Estimates, from a fitted model

Columns: ML-estimated atomic volume [Å³]; ML-estimated Debye temperature Θ_D [K]; ML-estimated rigidity [GPa]; ML-estimated formation enthalpy [eV/atom]; ML-estimated total thermal conductivity [W/(m K)]
Mn3GeH6C2S4N is 14.76 302 16 -0.37 2.09
Cl3S4 is 26.8 153 4.2 -0.20 1.34
DyMn3C is 13.79 380 74 -0.32 4.39
Na2Sn18H4OF10 is 20.0 187 13 -1.14 5.5
AgC4O4ClH8S2 is 11.90 230 6.4 -0.47 1.06
Ga2NiSe4 is 22.4 215 21 -0.66 3.68
KGeH2S2O9 is 11.98 387 23 -1.63 1.63
AgMgO9Sb3 is 12.01 461 76 -1.67 4.76
IrRh3Tm is 16.08 294 90 -0.50 23.3
C3MnNO4Tl is 16.17 234 13 -0.96 1.78
K3PS11Ta2 is 25.2 199 11 -1.01 0.98
Br2H13O7Sc (Pnnm) is 11.13 300 10 -1.30 1.48
BaLi2O12P4 is 12.68 431 30 -2.73 1.57
As2CuF16GeH2 is 12.78 250 11 -2.12 1.50
CsAsH6C2O2 is 13.10 213 6.9 -0.60 1.16
CaO4Rb2Ti is 18.05 315 25 -2.80 1.65
Al0.27Ga0.73As (F-43m) is 22.6 349 45 -0.47 14.3
Au9BaSi4 is 18.26 186 30 -0.25 15.8
BaMgO5Pr2 is 14.90 396 67 -3.40 1.81
FeISe3W is 25.9 154 14 -0.41 1.53
CsScMo2O8 is 18.84 259 17 -2.49 2.32
Cu0.2Zn0.8Cr2S4 is 17.76 366 40 -0.92 3.17
H11N2O6Sc is 8.17 416 14 -1.20 1.55
As2Ba2Li is 29.6 220 23 -1.16 1.36
BaLa2SnTe5 is 35.1 178 21 -1.49 0.60
Ca0.7La0.3Ti0.58Fe0.42O3 is 11.70 565 80 -3.14 2.50
CaMnTe1.98S0.02O6 is 15.40 298 27 -1.87 1.45
Cu3LaSb2 (P-3m1) is 20.1 262 35 -0.49 14.4
CsO2Sc is 18.71 308 33 -2.98 2.36
TaH8N2F7 is 9.03 302 12 -1.71 1.52
CsF7Li3NbO is 13.62 308 20 -3.15 1.01
Ag6B2F2IO is 16.94 158 13 -0.85 1.10